Learned estimates of DFT results (not first-principles results)

We ran ML-r²SCAN with HSE06's shift on aluminum-strontium-selenium glass (52 at.% Al, 37 at.% Sr and 11 at.% Se) (remark: a learned potential made the glass; this method failed a lab check) and found that its estimated Tauc gap energy ET is 2.08 eV.
We ran ML-r²SCAN+rVV10 on a neutral selenium vacancy in NaLi2Mg2AgSe4 (P-1, No. 2) (Se-rich chemical potentials) and found that its formation enthalpy is 3.19 eV.
When the (100) surface of Rb3ZnF5 (I4/mcm, No. 140) is calculated with ML-r2SCAN meta-GGA, the specific surface energy is 0.31 J m-2.
When Br on S's site in ZrS3 (Cmcm) (in the growth that favours it most) is calculated with ML-r²SCAN+rVV10 with HSE06 band edges (remark: further charges may be stable), the ΔHf (EF = E_VBM + Eg/2) is 0.92 eV.